Machine-learning estimates for known or invented materials.

Hf (0001) on TaN-terminated Ta₂N (−12−11) | ML-r²SCAN+rVV10 (remark: this method failed a lab check) | ideal work of separation (W_sep): 4.29 J m⁻²
Ni₂Nb₃C [P4₁32], Ni–Nb antisite pair, charge: 0 | ML-DFT-r2SCAN | formation energy of a pair of neighbouring anti-site defects: 1.76 eV